1. HfTe3 bilayer: ML-r2SCAN+rVV10 (remark: this method failed a lab check) energy per unit area required to separate the layers 0.381 J/m²